Surrogate-model predictions

compound	space group	case	method	result
SiC	P63mc	Mg migration by the vacancy mechanism, 4H, on Si's site, paired with a vacancy of Si, charge -2	estimated r2SCAN	activation energy for migration 3.86 eV
α-Al2O3	-	interstitial Sn atom carrying total charge +2	ML-predicted r2SCAN	rate-limiting migration barrier 2.58 eV